This document contains no calculations or measurements, only machine-learned estimates of what each named method would give. Some random noise has been added.

For an extra W atom between lattice sites adjacent to one Ta atom in place of a host Si atom in Si, ML-predicted HSE06 gives the neutral-state binding energy as 1.26 eV.
The predicted binding energy (cost of moving the two defects far apart, all species neutral) for the In_Y substitutional defect and one Zr atom in place of a host Y atom side by side in Y2O3 (Ia-3), using ML-predicted HSE06, is 0.9 eV.
Method: ML-predicted r2SCAN; property: bulk-to-interface segregation energy; structure: NbGe2 on SiGe(110) with Zn on a host lattice site at the interface (remark: an idealized interface); value: about -0.7 eV.
The short answer is that the ML-predicted HSE06 pair binding energy (neutral charge states, negative if unbound) for cubic BN with the H_i defect sitting right next to an extra N atom between lattice sites is 4.2 eV.
Estimated solute segregation energy (energy with the dopant at its preferred interface site less that with it in the semiconductor) for the HfGe/Si(001) interface with interstitial Mn (remark: an idealized interface) (ML-predicted r2SCAN): -3.4 eV.
With exchange and correlation described by ML-predicted HSE06, the association energy (energy released on pairing, with all species neutral) for Bi occupying one O site adjacent to a single Re atom replacing Al in Al2O3 (C2/m) is about 1.27 eV.
